Estimates, from a fitted model

# ML-estimated longitudinal sound speed [km/s]; ML-estimated formation enthalpy [eV per atom]; ML-estimated mean atomic volume [Å³]; ML-estimated bulk modulus [GPa]
Ru0.9Co0.1, 6.5, 0.03, 13.42, 301
CrZrS3, 5.2, -1.42, 19.13, 67
CdSe0.5Te0.5 [P63mc], 3.44, -0.61, 30.7, 47.3
Al0.9Sn0.1, 5.8, -0.03, 17.80, 73
Cr2RuC, 6.9, -0.13, 10.49, 268
Y12Nb5Pb, 4.08, -0.16, 27.5, 58
FeSbZr, 5.1, -0.59, 18.64, 118
Sm2.2Si2Mg0.8, 5.3, -0.74, 23.3, 75
N3C, 4.08, 0.59, 12.41, 12.5
CuTlTe2, 2.87, -0.16, 29.6, 40.0
BaLi2, 2.87, -0.05, 35.5, 10.4
CeFe12B6, 6.7, -0.29, 10.26, 208
Co0.01Ni0.99, 5.9, -0.01, 10.92, 190
LaCo1.8Ni0.2Ge2, 4.84, -0.61, 17.26, 106
Cs2PrBr3Cl2, 2.50, -2.36, 36.8, 15.5
Mn5Si0.58P0.42Ga2, 5.4, -0.30, 13.35, 111